Output of a DFT surrogate for real and hypothetical materials

## SrHf0.25Ge0.75O3–K0.5Na0.5NbO3 heterointerface, coherently strained to (001)-oriented Sr0.5Pb0.5TiO3
an ML model of a dielectric-dependent hybrid + spin-orbit coupling results
remark: this method failed a lab check
band offset VBM(SrHf0.25Ge0.75O3) − VBM(K0.5Na0.5NbO3): 0.0 eV

## amorphous Te65Mg28Ti7 oxide
ML-hybrid DFT (HSE06) results
remark: a learned potential made the glass
estimated E_g including tail states: 3.6 eV

## La2GeS5 [P-6m2], (10-11) surface
ML-r²SCAN+rVV10 results
surface energy σ: 0.7 J/m²

## interface between ScGa and AlGaN2(10-10)
ML-DFT (r2SCAN) results
interfacial energy: 0.1 J/m²